Estimates, from a fitted model

For each compound: ML-estimated band gap [electron volts]; ML-estimated Debye temperature θ_D [K]; ML-estimated highest phonon frequency [cm⁻¹]; ML-estimated static permittivity
Ge0.1Ru0.9S1.9: 1.3, 495, 465, 16.5
orthorhombic Ge2SO (Pnma): 1.9, 274, 596, 15.5
In4Ti3O12: 3.5, 497, 778, 37.1
KRh0.01Sr0.99P3O9: 6.0, 399, 1237, 6.2
Tl0.7In0.8Sn0.3Se2: 1.6, 152, 226, 25.4
Zn0.2Mg0.8Ga2O4: 5.2, 597, 743, 9.5
Bi1.3In0.7Se3: 0.74, 174, 190, 67
KSrSb: 1.2, 201, 148, 12.4
SrDy2Te4 (Pnma): 1.5, 184, 162, 15.1
hexagonal Cs3W2Br9 (P6_3/mmc): 2.1, 121, 227, 6.4
Ag3SbSe4: 0.71, 154, 231, 12.7
KNdSn2S6: 1.7, 239, 350, 16.1
Li4SnMo4O16: 3.6, 362, 979, 8.0
Sr0.9Ba0.1V3O7: 1.9, 362, 1045, 7.1
HgGeN2: 1.6, 342, 822, 14.4
Al0.1FeGa1.9Se4: 1.7, 240, 317, 10.5